Neural-network predictions for possibly hypothetical materials:

[ML-r2SCAN] As solute in Pt at 750 K: free energy of segregation to grain boundaries = -0.68 eV
[ML-r2SCAN] Ca solute in hcp Co at 600 K: free energy of segregation to grain boundaries = -1.37 eV
[ML-r2SCAN] La solute in Ni at 400 K: free energy of segregation to grain boundaries = -2.19 eV
[ML-r2SCAN] Hf in Al at 850 K: free energy of segregation to grain boundaries = -0.32 eV
[ML-r2SCAN] Mg solute in Ru at 900 K: free energy of segregation to grain boundaries = -0.56 eV
[ML-r2SCAN] N in Ni at 600 K: free energy of segregation to grain boundaries = -0.85 eV
[ML-r2SCAN] Pb solute in Pt at 600 K: free energy of segregation to grain boundaries = -0.58 eV
[ML-r2SCAN] Cr solute in Cu at 400 K: free energy of segregation to grain boundaries = -0.32 eV
[ML-r2SCAN] Al solute in Pt at 600 K: free energy of segregation to grain boundaries = -0.01 eV
[ML-r2SCAN] In solute in Ag at 900 K: free energy of segregation to grain boundaries = -0.11 eV
[ML-r2SCAN] N solute in Al at 750 K: free energy of segregation to grain boundaries = -0.33 eV
[ML-r2SCAN] Zn solute in Ru at 550 K: free energy of segregation to grain boundaries = -0.47 eV
[ML-r2SCAN] Au solute in Pt at 400 K: free energy of segregation to grain boundaries = -0.19 eV
[ML-r2SCAN] Al solute in Au at 550 K: free energy of segregation to grain boundaries = -0.29 eV
[ML-r2SCAN] Zn solute in Ta at 650 K: free energy of segregation to grain boundaries = -0.81 eV
[ML-r2SCAN] Zn in Al at 800 K: free energy of segregation to grain boundaries = -0.16 eV
[ML-r2SCAN] Al solute in Mo at 900 K: free energy of segregation to grain boundaries = -0.22 eV
[ML-r2SCAN] Ru in Ti at 750 K: free energy of segregation to grain boundaries = -0.53 eV
[ML-r2SCAN] V solute in Pt at 500 K: free energy of segregation to grain boundaries = -0.01 eV
[ML-r2SCAN] Mn solute in Pd at 600 K: free energy of segregation to grain boundaries = -0.01 eV
[ML-r2SCAN] F solute in Cu at 400 K: free energy of segregation to grain boundaries = -1.01 eV
[ML-r2SCAN] Pd solute in hcp Co at 900 K: free energy of segregation to grain boundaries = -0.26 eV
[ML-r2SCAN] Pt solute in Al at 750 K: free energy of segregation to grain boundaries = -0.56 eV
[ML-r2SCAN] Os solute in W at 500 K: free energy of segregation to grain boundaries = -1.25 eV
[ML-r2SCAN] B solute in hcp Co at 750 K: free energy of segregation to grain boundaries = -1.28 eV
[ML-r2SCAN] Mn in Co at 700 K: free energy of segregation to grain boundaries = -0.25 eV
[ML-r2SCAN] Nb solute in Mo at 400 K: free energy of segregation to grain boundaries = -0.19 eV
[ML-r2SCAN] Cr solute in Cu at 650 K: free energy of segregation to grain boundaries = -0.30 eV
[ML-r2SCAN] Tl in Pt at 500 K: free energy of segregation to grain boundaries = -0.47 eV
[ML-r2SCAN] Se solute in Ru at 450 K: free energy of segregation to grain boundaries = -1.26 eV
[ML-r2SCAN] Pd in Ru at 700 K: free energy of segregation to grain boundaries = -0.38 eV
[ML-r2SCAN] Rh in Cu at 700 K: free energy of segregation to grain boundaries = -0.13 eV